Machine-learning estimates:

With ML-r2SCAN meta-GGA, we obtain for Cr5Co7Mg4 (P-43m) a bulk modulus of 109 GPa.